Estimates, from a fitted model

Columns: ML-estimated bulk modulus [GPa]; ML-estimated melting temperature [K]; ML-estimated formation enthalpy [eV/at.]; ML-estimated shear modulus [gigapascals]
AlBPd | 170, 1414, -0.43, 63
RuAl4Sm4Ba3O17 | 137, 1951, -3.3, 70
lanthanum gadolinium oxide | 135, 2516, -3.8, 65
Cr2Au intermetallic [Fd-3m] | 155, 1645, 0.04, 67
SnH2O2 | 13.9, 564, -1.1, 11.4
Mn2CuS3 | 65, 1329, -0.76, 22.6
Ca0.84Eu0.16B6 | 156, 2543, -0.46, 93
Cd2Ti9SiGe3C6 | 153, 2048, -0.74, 104